At the ML-r²SCAN+D4 level, the (001) surface of Cu2HfI6 (P21/c) shows a VBM depth below vacuum of 5.76 eV.
At the ML-r²SCAN+rVV10 level, a (103) slab of tetragonal zinc indium selenide (No. 121) shows a VBM depth below vacuum of 5.99 eV.
At the ML-r2SCAN meta-GGA level, the (121) surface of YRhO3 (Pnma) shows a VBM depth below vacuum of 5.13 eV.
According to ML-r²SCAN+rVV10, a (001) slab of monoclinic RbS₃SnTl (No. 11) has a VBM depth below vacuum of 4.76 eV.
At the ML-r2SCAN meta-GGA level, a (011̄2) slab of rhombohedral cesium peroxide (No. 166) shows a VBM depth below vacuum of 1.74 eV.
According to ML-r2SCAN meta-GGA, a (212) slab of triclinic calcium zirconate (No. 2) has a VBM depth below vacuum of 5.65 eV.
According to ML-r2SCAN meta-GGA, the (011) surface of Sc2Sn2O5 (Pcca) has a VBM depth below vacuum of 5.13 eV.
At the ML-r2SCAN meta-GGA level, a (101) slab of tetragonal CsFGeO₄Sr₂ (No. 140) shows a VBM depth below vacuum of 5.04 eV.
According to ML-r2SCAN meta-GGA, a (110) slab of orthorhombic In₂P₄Sr₃ (No. 58) has a VBM depth below vacuum of 3.61 eV.
According to ML-r2SCAN meta-GGA, a (011̄4) slab of trigonal Ag₂O₁₀Pb₃Ti₃ (No. 164) has a VBM depth below vacuum of 5.42 eV.
According to ML-r²SCAN+U, the (1-10) surface of Mn6Cr2Ni2Bi2O17 (P1) has a VBM depth below vacuum of 4.74 eV.
At the ML-r²SCAN+rVV10 level, a (102) slab of tetragonal ordered MgTe₀.₅Se₀.₅ (No. 122) shows a VBM depth below vacuum of 6.13 eV.
According to ML-r2SCAN meta-GGA, a (001) slab of monoclinic BaGeSe₄Sr (No. 11) has a VBM depth below vacuum of 4.00 eV.
At the ML-r2SCAN meta-GGA level, a (100) slab of orthorhombic Ga₂SrTe₄ (No. 62) shows a VBM depth below vacuum of 4.83 eV.
At the ML-r2SCAN meta-GGA level, a (110) slab of orthorhombic GeHgLi₂SeTe₃ (No. 31) shows a VBM depth below vacuum of 5.45 eV.
According to ML-r2SCAN meta-GGA, the (0001) surface of Sr2CaC6O6N6 (R-3) has a VBM depth below vacuum of 6.10 eV.
At the ML-r2SCAN meta-GGA level, a (210) slab of tetragonal sodium erbium fluoride (No. 141) (remark: 4f levels left out) shows a VBM depth below vacuum of 8.76 eV.
According to ML-r²SCAN+rVV10, a (101̄) slab of monoclinic LiBC₂O₄F₂·2H₂O (No. 14) has a VBM depth below vacuum of 7.25 eV.
According to ML-DFT (PBEsol), a (103̄) slab of triclinic MoO₆TlV (No. 2) has a VBM depth below vacuum of 7.10 eV.
According to ML-r2SCAN meta-GGA, a (101̄4) slab of rhombohedral CsErSe₂ (No. 166) (remark: 4f levels left out) has a VBM depth below vacuum of 4.46 eV.
At the ML-r²SCAN+rVV10 level, a (101̄) slab of triclinic As₂OSe₂ (No. 2) shows a VBM depth below vacuum of 5.52 eV.
At the ML-r2SCAN meta-GGA level, a (110) slab of tetragonal indium vanadate (No. 109) shows a VBM depth below vacuum of 7.37 eV.
According to ML-r²SCAN+rVV10, a (102) slab of tetragonal As₄BeGeIn₂ (No. 121) has a VBM depth below vacuum of 5.16 eV.
According to ML-r²SCAN+rVV10, a (0001) slab of rhombohedral CeS₈Tl₄Y₃ (No. 166) has a VBM depth below vacuum of 3.11 eV.